the Pnma IrSi(101)/Pmc2_1 ScAlN2(110) [wurtzite (10-10)] interface was studied in ML-r2SCAN+rVV10 with HSE06 band edges (remark: this method failed a lab check), where its Schottky barrier Φ_n equals 1.85 eV.

LuNi4Rb (F-43m) was studied in ML-DFT (r2SCAN), where its bulk resistivity at room temperature equals 26.6 μΩ·cm.

Within ML-r2SCAN+rVV10, non-crystalline Hf0.54Zr0.26Ta0.11Al0.09O2.01 (remark: a learned potential made the glass) is found to have a Young's modulus E of 141 GPa.

Within ML-r2SCAN+rVV10 with HSE06 band edges, the Fm-3m Pd(111)/P6_3/mmc MoTe2(0001) interface (remark: this method failed a lab check) is found to have a Schottky barrier Φ_n of 0.56 eV.